Throughout this document, values are a machine-learned model's estimates of what the named functional would produce, not calculations or measurements. Some random noise has been added.

Using ML-estimated r²SCAN, we find that the relaxed separation work (lower of the values for leaving the impurity on the film or on the substrate) for a film of Zn(0001) on rhombohedral trifluoride-type AlF₃(011̄2) with an amount of fluorine equivalent to 1/3 ML at the interface (remark: not checked against measurements) is 0.89 J/m².
For the relaxed separation work (lower of the values for leaving the impurity on the film or on the substrate) for Na(110) bonded to ZrO₂(111) (baddeleyite type) with an amount of magnesium equivalent to 0.62 ML in between (remark: not checked against measurements), the ML-estimated r²SCAN value is about 0.6 J/m².
Our ML-estimated r²SCAN estimate of the separation energy per unit area (after relaxation, impurity kept on the side that minimizes the energy) for V(110) bonded to rhombohedral oxyfluoride-type YOF(0001) with hydrogen at an areal density of 2.0 nm^-2 in between (remark: not checked against measurements) is about 0.5 J/m².
Within ML-estimated r²SCAN, the relaxed interfacial work of separation for the Ru(0001)-on-Si-terminated X1 oxyorthosilicate-type La₂SiO₅(010) interface carrying nitrogen at a coverage of 0.20 ML (remark: not checked against measurements) comes to 0.5 J/m².
For the NiAl(110)-on-molybdenum disilicide-type MoSi₂(001) interface carrying an amount of hydrogen equivalent to 1/3 ML (remark: this method has passed no lab check, and failed one on pairs that react), the ML-estimated r²SCAN+rVV10 relaxed separation energy per unit area is 2.4 J/m².
Going by ML-estimated r²SCAN, the relaxed work of adhesion for an overlayer of Rh(001) on SiC(101̄0) (4H type) with an amount of nitrogen equivalent to 0.15 ML at the buried interface (remark: not checked against measurements) should be 3.5 J/m².
Method: ML-estimated r²SCAN+rVV10; property: relaxed adhesion energy (work per area to split the interface, minimized over which surface keeps the impurity); structure: the Pd(111)/HfO₂(210) (polar orthorhombic hafnia type) stack with fluorine at a dose of 7.0e14 cm^-2 between the layers (remark: this method failed a lab check: a work of adhesion's change between two substrates); value: about 1.36 J/m².
According to ML-estimated r²SCAN+rVV10, the relaxed separation work for the interface between Bi(0001) and rock salt-type VC(001) containing carbon at an areal density of 3.9 nm^-2 (remark: this method has passed no lab check, and failed one on pairs that react) equals 0.6 J/m².
ML-estimated r²SCAN | the Au(111)/rock salt-type NbN(001) junction incorporating silicon impurities at 1.2e15 cm⁻² (remark: not checked against measurements) | work of separation after relaxation | about 1.0 J/m²
For the Pt(111)/orthorhombic perovskite-type LaInO₃(001) interface after the addition of 2.1 sulfur atoms per square nanometre (remark: not checked against measurements), we find the ML-estimated r²SCAN work of separation (relaxed separated slabs minus the joined interface, per unit area, with the impurity on its preferred side) to be about 0.53 J/m².
As for an overlayer of Au(001) on CrB-type TaB(101) with nitrogen at 1/3 monolayer coverage at the buried interface (remark: not checked against measurements), the relaxed work of separation (cost per unit area of detaching the film, with the impurity on the more favourable face) with ML-estimated r²SCAN comes out at 1.7 J/m².
Within the ML-estimated r²SCAN approximation, the film-substrate work of separation (including relaxation, with the impurity remaining on the surface where it is more stable) for Pb(111) deposited over hydrogen at an areal density of 10.1 nm^-2 on B-terminated aluminium diboride-type VB₂(0001) (remark: not checked against measurements) takes the value 0.32 J/m².
